Machine-learning estimates, not calculations

## rutile TiO2 (P42/mnm), Mn on Ti's site next to interstitial vanadium (V, which isn't a vacancy)
ML-estimated HSE06 results
remark: shallow levels aren't counted
(3+/2+) level relative to the valence band maximum: 1.43 eV

## β-gallia (C2/m, no. 12), Mo_Ga–Ca_Ga complex
ML-estimated HSE06 results
E_bind for neutral pair from neutral constituents (positive = bound): 2.9 eV

## ordered Hf0.5Zr0.5O2 (Pc, no. 7), Be_i–Ga_Hf complex, ordered alloy
ML-HSE06 results
E_bind for neutral pair from neutral constituents (positive = bound): 4.08 eV

## hafnium dioxide (HfO2) (Pca21, no. 29), Se_O–F_O complex
ML-predicted HSE06 results
remark: shallow levels aren't counted
(−/3−) level relative to the valence band maximum: 5.79 eV